Estimates for ideal, clean interfaces

surrogate r2SCAN+rVV10 predicts that Fm-3m Cu(111) on P4/mmm NbIr(101) has a work of separation of 3.7 J/m².